Calculated results with some random noise added

Compound; Symmetry; Case; Functional; E(1+/1-) - E_VBM [eV]
quartz (SiO2); P3_221, No. 154; (Li_i–Ge_Si) defect complex; approximate HSE06; 5.77